inverse perovskite Sr3GeO (Pnma)
functional: ML-r2SCAN meta-GGA
static dielectric constant: 27.0

C7H7IN2O3 (P-1)
functional: ML-r2SCAN meta-GGA
static dielectric constant: 4.87

monoclinic MgPbGeO5 (Cc)
functional: ML-r2SCAN meta-GGA
static dielectric constant: 12.7

monoclinic H28C23N2O6 (C2/c)
functional: ML-r2SCAN and r2SCAN+rVV10
static dielectric constant: 3.80

triclinic PdSI2 (P-1)
functional: ML-r2SCAN and r2SCAN+rVV10
static dielectric constant: 13.2

BaHfTa2O8 (P3)
functional: ML-r2SCAN meta-GGA
static dielectric constant: 17.8

rhombohedral CdAl4P4Se (R3m)
functional: ML-r2SCAN meta-GGA
static dielectric constant: 9.6

monoclinic TlNbO4 (P2/c)
functional: ML-r2SCANh
static dielectric constant: 22.9

rhombohedral Tl2PtTe3O12 (R-3m)
functional: ML-r2SCAN+D4
static dielectric constant: 17.7

triclinic AgGd3O5 (P-1)
functional: ML-r2SCAN meta-GGA
static dielectric constant: 16.2

tetragonal CrGaGe4AsO13 (P4/n)
functional: ML-r2SCAN, with HSE06's ε∞
static dielectric constant: 12.3

MgZn3Si2Ge5As12 (P21/m)
functional: ML-r2SCANh
static dielectric constant: 13.3

AgGaTeS (Cc)
functional: ML-r2SCAN and r2SCAN+rVV10
static dielectric constant: 10.8

hexagonal W3MoS8 (P-6m2)
functional: ML-r2SCAN and r2SCAN+rVV10
static dielectric constant: 10.7

monoclinic MgTi2Ag2Bi2O8 (C2)
functional: ML-r2SCAN meta-GGA
static dielectric constant: 32.7

monoclinic BaSr4Te5 (C2/m)
functional: ML-r2SCANh
static dielectric constant: 10.4

cubic Mg3WO6 (Ia-3)
functional: ML-r2SCAN meta-GGA
static dielectric constant: 17.3

orthorhombic Cs11Y3Mg2BiSb7 (Ibam)
functional: ML-r2SCAN meta-GGA
static dielectric constant: 11.7

ScBTe3 (Cmc21)
functional: ML-r2SCAN and r2SCAN+rVV10
static dielectric constant: 13.4

orthorhombic BaLa2Cr2TiO9 (Cmmm)
functional: ML-r2SCAN+U and HSE06
static dielectric constant: 35.8

monoclinic Hf4V4BiSb3O24 (Cm)
functional: ML-r2SCAN meta-GGA
static dielectric constant: 22.0

trigonal AcThPO2 (P3m1)
functional: ML-r2SCAN meta-GGA
static dielectric constant: 21.8

triclinic Cu2LaAlSe3S (P1)
functional: ML-r2SCAN meta-GGA
static dielectric constant: 14.5

monoclinic Ba2MgAs2 (P2_1/c)
functional: ML-r2SCAN and r2SCAN+rVV10
static dielectric constant: 16.6